* HfTaN (Cmce): ML-DFT-r2SCAN DFT+SOC formation energy -1.25 eV atom⁻¹
* Au4Sr3 (R-3): ML-DFT-r2SCAN specific heat c_v at 298 K 0.165 J/(g K)
* La8PtSn2 (C2/m): ML-DFT-r2SCAN bandgap calculated with spin–orbit coupling (SOC) 0.00 eV
* ZnCrAgF6 (P-31c): ML-DFT-r2SCAN frequency of the highest longitudinal optical (LO) mode at the Γ point 563 cm⁻¹
* Li(110) deposited on Cu2ZnSnSe4(100): ML-r2SCAN+rVV10 shortest distance across the interface 2.41 Å
* Sn2Ag2Te2Se7S (P3m1): ML-r2SCAN+rVV10 magnetic moment per atom 0.000 Bohr magnetons per atom
* SrFeNpS5 (P-4): ML-DFT-HSE06 predicted E_g (direct) 1.43 eV
* NiGa2Y6P (I4/mmm): ML-DFT-r2SCAN mean ε2 over 800–2500 nm (interband only, no Drude term) 29.8
* Ni2As2O5 (P-1): ML-r2SCAN+U and HSE06 birefringence 0.112
* CoNb3P (Cmcm): ML-DFT-r2SCAN real permittivity ε′ at 633 nm 2.2
* USr2O5 (Pnma): ML-DFT-r2SCAN electron effective mass m_e* along the c direction 32 mₑ
* Cs2NaYF6 (Fm-3m): ML-DFT-HSE06 birefringence 0.000